Approximate values from a learned model for possibly hypothetical materials (not simulated directly):

formula; space group; system; theory; remark; result
KLuCr2O8 (potassium lutetium chromium oxide); P-3m1; -; ML-r²SCAN; -; mh (∥ ab) 2.35 m₀
As2 Ir2 Se1 Te1; P2_1; -; ML-r2SCAN with spin–orbit coupling; -; linear-in-k valence-band spin-splitting parameter 0.4149 eV Å
Hf3MoZn2 intermetallic; Cmmm; -; ML-r²SCAN; -; R at λ = 550 nm 50.5 %
ScHf2Zr intermetallic; Imm2; -; ML-r²SCAN; -; bare Drude plasma energy 3.25 eV
Zr6AlIn6Co3Cu2Si4; P-62m; -; ML-r²SCAN; -; R at λ = 550 nm 53.2 %
V(110) on top of CaSnO3(001); -; -; ML-r2SCAN+rVV10; this method failed a lab check; Wad (capped at 2γ_metal) 3.92 J m-2
Ba2 Cr5 Ni3 P7 Zn1; P2_1/c; -; ML-r²SCAN; -; imaginary part of the dielectric constant due to interband transitions at 1.5 eV 17.6
Bi2 Se1 Te2; R-3m; H at an interstitial site (H_i); ML-r2SCAN+rVV10, against HSE06's band edges; -; ionisation energy of the defect's deepest level with respect to the closer band edge 0.143 eV
CoCu2Te5; C2/c; -; ML-r2SCAN+rVV10; -; ρ 7.43 g/cm3
LaYNiCu intermetallic; F-43m; -; ML-r²SCAN; -; imaginary part of the dielectric constant due to interband transitions at 3 eV 10.0
C3H4CoO5; Pc; -; ML-r2SCAN+U+rVV10; -; ΘCW -13 K
Ba2MgAl3Ge4 (barium magnesium aluminum germanide); P-4m2; -; ML-r²SCAN; -; real permittivity ε′ at 633 nm 10.0
BaDyMg3GaRu3; Cmm2; -; ML-r²SCAN; -; imaginary part of the dielectric constant due to interband transitions at 5 eV 4.84
Ag1 Ba3 Bi3 La1 Sr1; R-3c; -; ML-r2SCAN+rVV10; -; inverse volume compressibility 30 GPa
La2 Sn1 Te1; P-4m2; -; ML-r2SCAN+rVV10; -; phonon band centre 101 cm⁻¹
BaSc2TiO6 (barium scandium titanium oxide); R3; -; ML-r²SCAN; -; phonon cutoff frequency 737 cm⁻¹